Machine-learning estimates, not calculations

Pr2O2Se(0001) [P-3m1] deposited on CaF2(111) [Fm-3m]
functional: ML-estimated r2SCAN+rVV10
ideal work of separation: 1.3 J/m2

NdScO3(001) [Pnma] deposited on ZrOS(110) [P2_13]
functional: ML-estimated r2SCAN+rVV10
ideal work of separation: 2 J/m2

TaSi2(0001) [P6_422] deposited on MoTe2(0001) [P6_3/mmc]
functional: ML-estimated r2SCAN+rVV10
remark: this method failed a lab check: work of separation
ideal work of separation: 0.8 J/m2

TiTe2(0001) [P-3m1] deposited on TaRu(101) [P4/mmm]
functional: ML-estimated r2SCAN+rVV10
ideal work of separation: 1.6 J/m2

Co2AlSi2(0001) [P-3m1] deposited on Cd(0001) [P6_3/mmc]
functional: ML-estimated r2SCAN+rVV10
ideal work of separation: 1.3 J/m2

Re(0001) [P6_3/mmc] deposited on Ni2Si(100) [Pnma]
functional: ML-estimated r2SCAN+rVV10
ideal work of separation: 4.4 J/m2

PrB6(111) [Pm-3m] deposited on Co(0001) [P6_3/mmc]
functional: ML-estimated r2SCAN+rVV10
ideal work of separation: 2.9 J/m2

Ti9Se2(010) [Pbam] deposited on YSb(100) [Fm-3m]
functional: ML-estimated r2SCAN+rVV10
ideal work of separation: 1.4 J/m2

YbHg(100) [Pm-3m] deposited on Ca3BN3(110) [P4/mmm]
functional: ML-estimated r2SCAN+rVV10
remark: this method failed a lab check: work of separation
ideal work of separation: 1.2 J/m2

Mo5Si3(110) [I4/mcm] deposited on ScNi2(110) [Fd-3m]
functional: ML-estimated r2SCAN+rVV10
ideal work of separation: 4.5 J/m2

P42/nmc HfO2(100) on P21/c SrBiO3(10-1)
functional: ML-estimated r2SCAN+rVV10
ideal work of separation: 2.1 J/m2

interface between Fe(110) and OsO2(101) (rutile structure)
functional: ML-estimated r2SCAN+rVV10
remark: this method has passed no lab check, and failed one on pairs that react
ideal work of separation: 3.9 J/m2

K3AuO(110) [Pm-3m] deposited on Cs2TeCl6(110) [Fm-3m]
functional: ML-estimated r2SCAN+rVV10
ideal work of separation: 0.3 J/m2

Pnnm Zr2Se(010) on Fm-3m CoSi2(111)
functional: ML-estimated r2SCAN+rVV10
ideal work of separation: 3.4 J/m2

P2/c LuTaO4(010) on C2/c PrNbO4(22-1)
functional: ML-estimated r2SCAN+rVV10
ideal work of separation: 1.5 J/m2

interface between Pt(111) and Al-terminated Nb2AlC(0001) (211 MAX structure)
functional: ML-estimated r2SCAN+rVV10
remark: this method has passed no lab check, and failed one on pairs that react
ideal work of separation: 5.2 J/m2